amorphous P15Te85 by ML-r²SCAN+rVV10 (remark: a learned potential made the glass) → formation energy 0.16 eV atom⁻¹
55GeO$_2$·29HfO$_2$·16SiO$_2$ glass by ML-r²SCAN+rVV10 (remark: a learned potential made the glass) → formation energy -2.45 eV atom⁻¹
amorphous In61As39 oxide by ML-r²SCAN+rVV10 (remark: a learned potential made the glass) → formation energy -1.78 eV atom⁻¹
amorphous Si–C (34 at.% Si and 66 at.% C, 2.391 g/cc) by ML-r²SCAN+rVV10 (remark: a learned potential made the glass) → formation energy 0.51 eV atom⁻¹
amorphous B0.66W0.34O2.01 by ML-r²SCAN+rVV10 (remark: a learned potential made the glass) → formation energy -2.34 eV atom⁻¹
amorphous Si–C (3 at.% Si and 97 at.% C, 2.062 g/cc) by ML-r²SCAN+rVV10 (remark: a learned potential made the glass) → formation energy 0.57 eV atom⁻¹
amorphous Ge0.03Si0.14Se0.83 by ML-r²SCAN+rVV10 (remark: a learned potential made the glass) → formation energy -0.15 eV atom⁻¹
amorphous As7Se85Te8 by ML-r²SCAN+rVV10 (remark: a learned potential made the glass) → formation energy 0.09 eV atom⁻¹
amorphous Ga0.29Ca0.27Sb0.21Se0.23 by ML-r²SCAN+rVV10 (remark: a learned potential made the glass) → formation energy -0.75 eV atom⁻¹
amorphous As21Nb11Te24Se44 by ML-r²SCAN+rVV10 (remark: a learned potential made the glass) → formation energy -0.15 eV atom⁻¹
amorphous SiAlZrOxNy (Si:Al:Zr = 59:24:17, O:N = 40:60) by ML-r²SCAN+rVV10 (remark: a learned potential made the glass) → formation energy -1.94 eV atom⁻¹
amorphous Zr0.76Si0.08B0.16 by ML-r2SCAN meta-GGA (remark: a learned potential made the glass) → formation energy -0.21 eV atom⁻¹
amorphous P0.71H0.29 (2.240 g/cc) by ML-r²SCAN+rVV10 (remark: a learned potential made the glass) → formation energy 0.20 eV atom⁻¹
amorphous Hf71Y29 oxynitride with 50% N by ML-r²SCAN+rVV10 (remark: a learned potential made the glass) → formation energy -2.73 eV atom⁻¹
amorphous Si0.68Zr0.27Ti0.05O2 by ML-r²SCAN+rVV10 (remark: a learned potential made the glass) → formation energy -3.14 eV atom⁻¹
amorphous Ge0.11Sb0.31Te0.44S0.14 by ML-r²SCAN+rVV10 (remark: a learned potential made the glass) → formation energy -0.03 eV atom⁻¹
amorphous Zr0.65Si0.19Ga0.16O1.92 by ML-r²SCAN+rVV10 (remark: a learned potential made the glass) → formation energy -3.29 eV atom⁻¹
amorphous Si0.41P0.3Hf0.29O2.15 by ML-r²SCAN+rVV10 (remark: a learned potential made the glass) → formation energy -2.98 eV atom⁻¹
amorphous Sn0.55Ga0.18Zn0.15Bi0.12O1.7 by ML-r²SCAN+rVV10 (remark: a learned potential made the glass) → formation energy -1.76 eV atom⁻¹
amorphous As24P7Sb11Te58 by ML-r²SCAN+rVV10 (remark: a learned potential made the glass) → formation energy 0.10 eV atom⁻¹
amorphous Ca0.18Ag0.09Te0.44Se0.29 by ML-r²SCAN+rVV10 (remark: a learned potential made the glass) → formation energy -0.38 eV atom⁻¹
amorphous Si0.55Al0.4P0.05O1.825 by ML-r²SCAN+rVV10 (remark: a learned potential made the glass) → formation energy -2.99 eV atom⁻¹
amorphous Mg0.68Sc0.32O1.16 by ML-r²SCAN+rVV10 (remark: a learned potential made the glass) → formation energy -3.18 eV atom⁻¹
amorphous Hf94La6 oxide by ML-r²SCAN+rVV10 (remark: a learned potential made the glass) → formation energy -3.75 eV atom⁻¹